Provenance: each value below was estimated by a machine-learned model emulating the named method, and none was calculated or measured. Some random noise has been added.

What does ML-estimated HSE06 give for the pairing energy for neutral defects (energy released on pairing) of the Ba-Zn pair (BaGe–ZnGe) in Ge (germanium)? about 1.07 eV.
With ML-estimated HSE06, the complex binding energy for neutral pair from neutral constituents (> 0 is attractive) for the Li-N pair (Li_i–N_i) in GaSb-I is 1.32 eV.
For a system consisting of a defect pair in 1L-WS2 with phosphorus occupying one S site next to an added manganese atom on top of the layer, the ML-estimated HSE06 neutral-pair binding energy is 2.8 eV.
System: a layer of NiAl (110) on a substrate of Ti2N (110) with 9.5 atoms of hydrogen per square nanometre sandwiched between them (remark: not checked against measurements); functional: ML-estimated r2SCAN; impurity-modified work of separation: about 1.3 J/m^2.
The ML-estimated HSE06 value of the complex binding energy (neutral defects, positive = bound) for Fe on Si's site next to Sr on Si's site in zinc-blende SiGe (F-43m, an ordered alloy) is 1.1 eV.
For the relaxed film-substrate work of separation of the TiN (001)/MoSi2 (001) stack with hydrogen at an areal density of 4.9 nm^-2 between the layers (remark: this method has passed no lab check, and failed one on pairs that react), ML-estimated r2SCAN+rVV10 yields 1.5 J/m^2.
With exchange and correlation described by ML-estimated r2SCAN, the segregation energy (energy change on moving the dopant from inside the semiconductor to its most stable interface site) for the Zn_i defect where Y meets Si (110) (remark: an idealized interface) is -2.69 eV.
ML-estimated HSE06 binding energy for neutral defects (isolated defects minus complex) for a strontium–hydrogen defect pair (Sr(Ge)–H(i)) in rutile germanium oxide: 3.9 eV.
For reference, the ML-estimated r2SCAN segregation energy per dopant atom for the C_i defect at the boundary between Ge (001) and a film of Ir (remark: an idealized interface) is about -2.2 eV.
Modelling Pt (111)/PdCoO2 (01-12) with a sheet density of 6.8e14 aluminum atoms per cm² between film and substrate (remark: not checked against measurements) with ML-estimated r2SCAN, one finds that the work of adhesion (energy per area to part the interface into relaxed surfaces, leaving the impurity where the energy is lower) is 2.07 J/m^2.
For substitutional zinc on the Si site placed at the Hf (hcp)-on-Si (001) interface (remark: an idealized interface), the ML-estimated r2SCAN segregation energy (energy change on moving the dopant from inside the semiconductor to its most stable interface site) is -2.2 eV.
